Machine-learning estimates for materials that may not exist (not calculations).

Within ML-DFT (r2SCAN), hexagonal Au3 Cl15 Ga1 K15 Rb1 (P63mc) (remark: without LO-TO splitting) is found to have a highest phonon wavenumber at q = 0 (without LO–TO splitting) of 245 cm^-1. tetragonal Ni2 Sb2 Sr1 (P4/nmm) was studied in ML-DFT (r2SCAN) (remark: without LO-TO splitting), where its highest phonon wavenumber at q = 0 (without LO–TO splitting) equals 209 cm^-1. rhombohedral Fe1 O6 Sb1 Zn2 (R3) was studied in ML-DFT (r2SCAN) (remark: without LO-TO splitting), where its highest phonon wavenumber at q = 0 (without LO–TO splitting) equals 705 cm^-1. cubic Pd1 Pt1 Sc2 (Fm-3m) was studied in ML-DFT (r2SCAN) (remark: without LO-TO splitting), where its highest phonon wavenumber at q = 0 (without LO–TO splitting) equals 214 cm^-1. triclinic Co1 Pd2 Se3 Sr6 (P1) was studied in ML-r2SCAN+rVV10 (remark: without LO-TO splitting), where its highest phonon wavenumber at q = 0 (without LO–TO splitting) equals 203 cm^-1. monoclinic Hg1 Se3 Zn2 (Cc) was studied in ML-r2SCAN+rVV10 (remark: without LO-TO splitting), where its highest phonon wavenumber at q = 0 (without LO–TO splitting) equals 224 cm^-1. Within ML-DFT (r2SCAN), cubic Co2 Ga1 Ni1 (Fm-3m) (remark: without LO-TO splitting) is found to have a highest phonon wavenumber at q = 0 (without LO–TO splitting) of 258 cm^-1. Within ML-DFT (r2SCAN), tetragonal ordered Hg0.5Mg0.5Te (I-42d) (remark: without LO-TO splitting) is found to have a highest phonon wavenumber at q = 0 (without LO–TO splitting) of 257 cm^-1. Mg3CoFe8O16 (I-42d) was studied in ML-r2SCAN+U (remark: without LO-TO splitting), where its highest phonon wavenumber at q = 0 (without LO–TO splitting) equals 664 cm^-1. Within ML-r2SCANh, monoclinic Ca1 Li2 O1 S1 (C2) (remark: without LO-TO splitting) is found to have a highest phonon wavenumber at q = 0 (without LO–TO splitting) of 582 cm^-1. Within ML-r2SCANh, orthorhombic Ca3 Ge1 O4 (Pmn21) (remark: without LO-TO splitting) is found to have a highest phonon wavenumber at q = 0 (without LO–TO splitting) of 609 cm^-1. Within ML-DFT (r2SCAN), triclinic Nb2 Ni1 Pd16 Ta2 (P1) (remark: without LO-TO splitting) is found to have a highest phonon wavenumber at q = 0 (without LO–TO splitting) of 236 cm^-1. Within ML-DFT (r2SCAN), CsRbAl2F8 (I4/mcm) (remark: without LO-TO splitting) is found to have a highest phonon wavenumber at q = 0 (without LO–TO splitting) of 717 cm^-1. Within ML-DFT (r2SCAN), PrSc3S6 (P21/m) (remark: without LO-TO splitting) is found to have a highest phonon wavenumber at q = 0 (without LO–TO splitting) of 371 cm^-1. Within ML-DFT (r2SCAN), monoclinic Cd1 Cl1 K4 O15 V5 (C2) (remark: without LO-TO splitting) is found to have a highest phonon wavenumber at q = 0 (without LO–TO splitting) of 1006 cm^-1. orthorhombic Al6 Ca2 O12 Sr1 (Amm2) was studied in ML-r2SCAN+rVV10 (remark: without LO-TO splitting), where its highest phonon wavenumber at q = 0 (without LO–TO splitting) equals 966 cm^-1. cubic ordered Mg0.75Zn0.25S (P-43m) was studied in ML-DFT (r2SCAN) (remark: without LO-TO splitting), where its highest phonon wavenumber at q = 0 (without LO–TO splitting) equals 352 cm^-1. hexagonal Ge1 O9 Rb2 Si3 (P63/m) was studied in ML-DFT (r2SCAN) (remark: without LO-TO splitting), where its highest phonon wavenumber at q = 0 (without LO–TO splitting) equals 1148 cm^-1. LiOH (P4/nmm) was studied in ML-r2SCAN+rVV10 (remark: without LO-TO splitting), where its highest phonon wavenumber at q = 0 (without LO–TO splitting) equals 3775 cm^-1. monoclinic Ba1 Gd12 O21 V2 (Cm) was studied in ML-hybrid DFT (HSE06) (remark: without LO-TO splitting), where its highest phonon wavenumber at q = 0 (without LO–TO splitting) equals 611 cm^-1. hexagonal Pd3 Ti1 (P63/mmc) was studied in ML-DFT (r2SCAN) (remark: without LO-TO splitting), where its highest phonon wavenumber at q = 0 (without LO–TO splitting) equals 231 cm^-1. Within ML-r2SCAN+rVV10, tetragonal Co5 P2 Si1 (P-4m2) (remark: without LO-TO splitting) is found to have a highest phonon wavenumber at q = 0 (without LO–TO splitting) of 475 cm^-1. Within ML-r2SCAN+U, orthorhombic Mg1 O5 V2 (Cmcm) (remark: without LO-TO splitting) is found to have a highest phonon wavenumber at q = 0 (without LO–TO splitting) of 999 cm^-1. trigonal Fe1 O6 Ru1 Sb1 (P-31c) was studied in ML-r2SCAN+U (remark: without LO-TO splitting), where its highest phonon wavenumber at q = 0 (without LO–TO splitting) equals 701 cm^-1. orthorhombic Cd1 In4 O7 (Pmn21) was studied in ML-r2SCAN0 (remark: without LO-TO splitting), where its highest phonon wavenumber at q = 0 (without LO–TO splitting) equals 691 cm^-1. hexagonal Cu1 S1 (P63/mmc) was studied in ML-r2SCAN+rVV10 (remark: without LO-TO splitting), where its highest phonon wavenumber at q = 0 (without LO–TO splitting) equals 415 cm^-1. Within ML-r2SCAN+rVV10, BiGaS3 (Ama2) (remark: without LO-TO splitting) is found to have a highest phonon wavenumber at q = 0 (without LO–TO splitting) of 366 cm^-1. Within ML-DFT (r2SCAN), Zn2GeSeS2 (P42mc) (remark: without LO-TO splitting) is found to have a highest phonon wavenumber at q = 0 (without LO–TO splitting) of 320 cm^-1. tetragonal As8 K2 Sn2 Zn7 (P-4m2) was studied in ML-r2SCAN+rVV10 (remark: without LO-TO splitting), where its highest phonon wavenumber at q = 0 (without LO–TO splitting) equals 247 cm^-1. InF4 (Fdd2) was studied in ML-DFT (r2SCAN) (remark: without LO-TO splitting), where its highest phonon wavenumber at q = 0 (without LO–TO splitting) equals 687 cm^-1. Within ML-DFT (r2SCAN), monoclinic Nd1 S6 Tb3 (P21/m) (remark: without LO-TO splitting) is found to have a highest phonon wavenumber at q = 0 (without LO–TO splitting) of 339 cm^-1. Within ML-r2SCAN+rVV10, KRbCe2Te4 (P-3m1) (remark: without LO-TO splitting) is found to have a highest phonon wavenumber at q = 0 (without LO–TO splitting) of 153 cm^-1.